Estimates, from a fitted model

For each compound: ML-estimated hardness [HV]; ML-estimated polycrystalline Young's modulus [gigapascals]
Au2F: 91 41
TiC4N5: 576 59
Fe2.01Mn0.03Mo2.086Re0.894O8: 709 160
MgSi6: 787 130
V3.8Ge0.2: 484 140
Ag0.96Pd0.04: 150 90
PrCd2Pd9 (space group P63/mmc, hexagonal): 332 130
PtSn0.85Sb0.03Zn0.09Bi0.035: 580 120
Na2H2SO5: 122 40
Zr5Sn2GeC2: 357 200
ZrF2: 760 110
ErVP4: 868 200
HoAlSi (space group I41md): 478 150
Gd0.04Y0.96H1.88: 364 140
Pt0.79Rh0.21: 83 200
Ta5SiB2: 2373 410